Estimated by a model fitted to DFT

* monoclinic ZrO2 in P21/c, In on Zr's site next to Sr on Zr's site: ML-HSE (remark: shallow levels aren't counted) transition level below conduction band (-1/-3) 3.46 eV
* α-aluminum oxide in R-3c, rhombohedral, Hf_Al-Fe_Al: surrogate HSE (remark: shallow levels aren't counted) transition level below conduction band (-1/-2) 0.68 eV